Machine-learning estimates, not calculations

| Compound | Case | Theory | Binding energy of the +2 complex [eV] |
|---|---|---|---|
| bixbyite In2O3 | complex of Cl replacing an O atom and substitutional Mo on the In sublattice | ML-estimated HSE06 | -0.46 |